ML-r2SCAN+rVV10 with HSE06 band edges predicts that a H vacancy defect (VH) in C20H14O2 in P-1 (remark: further charges may be stable) has a transition level above valence band (0/-1) of 3.11 eV.